Estimated by a model fitted to DFT

* Hf0.5Zr0.5O2 in hafnia's polar orthorhombic form, with Hf and Zr in alternate (001) planes, Sc on Hf's site next to Se on O's site: ML-estimated HSE06 stabilization energy of the pair in Sc_Hf(-1) + Se_O(+6) → Sc_Hf–Se_O(+5) 1.85 eV
* 4H-SiC, Sn occupying one Si site and Co substituting for C side by side: surrogate HSE06 binding energy of the complex formed via Co_C(0) + Sn_Si(0) → Co_C–Sn_Si(0) 0.26 eV
* c-In2O3, Mn on the In site next to Ti at an In site: estimated HSE06 binding energy for Mn_In(0) + Ti_In(+1) → Mn_In–Ti_In(+1) 0.11 eV
* zinc-blende GaAs, C in place of one As atom next to a Cu atom at an interstitial site: ML-HSE06 binding energy in the neutral charge state 1.88 eV
* AlAs, mobile interstitial B [+3], zinc-blende: ML-r2SCAN rate-limiting migration barrier 0.79 eV
* rutile SnO2 in P42/mnm, Mg on Sn's site next to N on O's site: surrogate HSE06 energy released by the reaction Mg_Sn(0) + N_O(+2) → Mg_Sn–N_O(+2) 3.76 eV
* polar orthorhombic HfO2, C on the O sublattice paired with Mn at a site normally held by Hf at nearest-neighbour distance: ML-predicted HSE06 reaction energy gain for C_O(-2) + Mn_Hf(-1) → C_O–Mn_Hf(-3) 0.3 eV
* wurtzite GaN, C_Ga substitutional defect as a nearest neighbour of the Hf-on-Ga substitution: surrogate HSE06 (remark: shallow levels aren't counted) transition level above valence band (+2/+1) 2.68 eV
* wurtzite BeO in P63mc, Ge atom occupying a Be site paired with Si replacing a Be atom: ML-predicted HSE06 (remark: shallow levels aren't counted) transition level above valence band (+2/0) 6.01 eV
* wurtzite AlN, vacancy on the N sublattice adjacent to interstitial C: ML-HSE06 binding energy in the neutral charge state 3.65 eV
* orthorhombic Si2N2O, interstitial Cu atom immediately neighbouring one B atom in place of a host Si atom: estimated HSE06 (remark: shallow levels aren't counted) 0/-2 thermodynamic level (from VBM) 5.54 eV
* rhombohedral LaAlO3, substitutional germanium on the aluminum sublattice next to nitrogen substituting for oxygen: surrogate HSE06 energy lowering upon pairing, Ge_Al(+1) + N_O(+4) → Ge_Al–N_O(+5) -0.66 eV
* zinc-blende InP, Zr_In substitutional defect and Mo substituting for In side by side: ML-predicted HSE06 binding energy for Mo_In(+2) + Zr_In(+1) → Mo_In–Zr_In(+3) -0.52 eV
* BN in F-43m, migration of interstitial Co, zinc-blende, charge +1: surrogate r2SCAN rate-limiting migration barrier 1.6 eV
* GaP in F-43m, Se migration by the vacancy mechanism, zinc-blende, on P's site, paired with a vacancy of P, charge +2: ML-predicted r2SCAN diffusion barrier 2.88 eV
* MoS2 in P63/mmc, migration of interstitial Al, bulk 2H, charge +3: ML-r2SCAN energy barrier for diffusion (excluding formation) 1.25 eV
* monoclinic ZrO2, Nb_Zr-W_Zr pair: ML-predicted HSE06 (remark: shallow levels aren't counted) -1/-2 transition level relative to the CBM (downward) 0.24 eV
* wurtzite ZnO, Y on the Zn sublattice as a nearest neighbour of Mn at a site normally held by Zn: estimated HSE06 (remark: shallow levels aren't counted) ε(+2/+1) above the valence band maximum 0.51 eV
* anatase TiO2, complex of Te in place of one O atom and interstitial Ni: surrogate HSE06 (remark: shallow levels aren't counted) transition level above valence band (+2/+1) 2.47 eV
* garnet Y3Al5O12, Mo on interstitial sites carrying total charge +3: ML-r2SCAN migration enthalpy 1.36 eV
* InGaZnO4 in P2/m, nearest-neighbour pair of the Al_In substitutional defect and the Zn-on-Ga substitution, an ordered alloy: surrogate HSE06 association energy for Al_In(+1) + Zn_Ga(0) → Al_In–Zn_Ga(+1) 0.26 eV
* α-Al2O3 in R-3c, P substituting for O as a nearest neighbour of N on the O sublattice: ML-HSE06 binding energy of the complex formed via N_O(0) + P_O(0) → N_O–P_O(0) 1.66 eV
* alpha-quartz SiO2 in P3221, single B atom replacing Si in the first coordination shell of Nb on the Si sublattice: ML-predicted HSE06 (remark: shallow levels aren't counted) +1/0 charge-state transition energy above the VBM 0.81 eV
* alpha-quartz GeO2, In_Ge-Mg_Ge complex: surrogate HSE06 (remark: shallow levels aren't counted) transition level above valence band (0/-1) 1.87 eV